the HfSiO4–Lu interface was studied in ML-r2SCAN meta-GGA (remark: a learned potential made the glass; this method failed a lab check), where its effective work function equals 3.71 eV.
Within ML-r2SCAN meta-GGA, the ZrO2–Ti3Au interface (remark: a learned potential made the glass; this method failed a lab check) is found to have an effective work function of 3.80 eV.
the ZrO2–largely disordered HfNi interface was studied in ML-r2SCAN meta-GGA (remark: a learned potential made the glass; this method failed a lab check), where its effective work function equals 3.63 eV.
the ZrO2–Sn3Cr interface, with 7 interfacial O atoms per nm² was studied in ML-r2SCAN meta-GGA (remark: a learned potential made the glass; this method failed a lab check), where its effective work function equals 4.61 eV.
Within ML-r2SCAN meta-GGA, the Al2O3–Ba3Nb interface (remark: a learned potential made the glass; this method failed a lab check) is found to have an effective work function of 3.26 eV.
Within ML-r2SCAN meta-GGA, the SiO2–Cr3Be interface (remark: a learned potential made the glass; this method failed a lab check) is found to have an effective work function of 4.03 eV.
Within ML-r2SCAN meta-GGA, the ZrO2–Os3Hf interface (remark: a learned potential made the glass; this method failed a lab check) is found to have an effective work function of 4.13 eV.
Within ML-r2SCAN meta-GGA, the Al2O3–Os3Sr interface, with 4.5 interfacial O atoms per nm² (remark: a learned potential made the glass; this method failed a lab check) is found to have an effective work function of 3.46 eV.